Machine-learning estimates, not calculations

m-hafnium dioxide, selenium–tungsten complex (SeO–WHf) by surrogate HSE06 → E$_b$ for Se$_{\mathrm{O}}^{+2}$ + W$_{\mathrm{Hf}}^{+2}$ ⇌ (Se$_{\mathrm{O}}$–W$_{\mathrm{Hf}}$)$^{+4}$ (positive means attraction) -0.62 eV
4H-carborundum, iron–manganese complex (Fe$_{\mathrm{i}}$–Mn$_{\mathrm{i}}$) by ML-HSE06 (remark: shallow levels aren't counted) → trap level E$_t$ − E$_v$ (+3/+2) 0.51 eV